P63mc AlN(10-10) on I-42d ZnSnAs2(101) by ML-r2SCAN+rVV10 (remark: this method failed a lab check) → work of separation 1.16 J/m²
AlF3(11-20) [R-3c] covered by Hf3Te2(001) [I4/mmm] by ML-r2SCAN+rVV10 (remark: this method failed a lab check) → work of separation 0.21 J/m²
LiRhO2(10-14) [R-3m] covered by Ti2InN(10-10) [P63/mmc] by ML-r2SCAN+rVV10 (remark: this method failed a lab check) → work of separation 2.15 J/m²
TaON(100) [P21/c] covered by Lu2Ti2O7(100) [Fd-3m] by ML-r2SCAN+rVV10 (remark: this method failed a lab check) → work of separation 1.63 J/m²